Ti in P63/mmc, dilute In solute / ML-r2SCAN meta-GGA / heat of solution from its element -0.63 eV
Zr in P6/mmm, no. 191, Co as a dilute alloying solute / ML-r2SCAN meta-GGA / heat of solution from its element 0.89 eV
W in Im-3m, dilute Ir solute / ML-r2SCAN meta-GGA / heat of solution from its element 0.73 eV
Ag in Fm-3m, dilute Si solute / ML-r2SCAN meta-GGA / heat of solution from its element 0.88 eV